ML estimates:

formula & space group & system & method & result \\
\hline
Ag2MnY2S6 & No. 12 & - & ML-r2SCAN & effective mass (holes) 0.77 mₑ \\
AgAsTeO6 & No. 163 & - & ML-r2SCAN & effective mass (holes) 1.69 mₑ \\
Tl2Sn(PO4)2 & No. 147 & - & ML-r2SCAN & effective mass (holes) 4.2 mₑ \\
In5As3Te3 & No. 155 & carriers: holes & ML-HSE06 with spin-orbit coupling where it matters, averaged at 300 K, over all directions & HSE06 mean hole effective mass mh* 0.51 mₑ \\
CaLaAgTe3 & Pnma & - & ML-r2SCAN & effective mass (holes) 0.70 mₑ \\
C22H28F2O9 & No. 5 & - & ML-r2SCAN+rVV10 & effective mass (holes) 16.4 mₑ \\
NaLiSc2Te4 & No. 132 & - & ML-r2SCAN+rVV10 & effective mass (holes) 0.42 mₑ \\
Lu2SiSe5 & Fddd & - & ML-r2SCAN, averaged at 300 K, over all directions & mean hole effective mass mh* 1.06 mₑ \\
C9H8N4O2S & No. 2 & carriers: holes & ML-HSE06 with spin-orbit coupling where it matters, averaged at 300 K, over all directions & HSE06 mean hole effective mass mh* 6.7 mₑ \\
Ba(BF4)2 & No. 12 & - & ML-r2SCAN & effective mass (holes) 12.1 mₑ \\
UNb2Ge4W2O14 & No. 14 & - & ML-r2SCAN+U & effective mass (holes) 5.6 mₑ \\
Cs2GeAs2S6 & No. 1 & - & ML-HSE06 with spin-orbit coupling where it matters, averaged at 300 K & HSE06 mean hole effective mass mh* 2.92 mₑ \\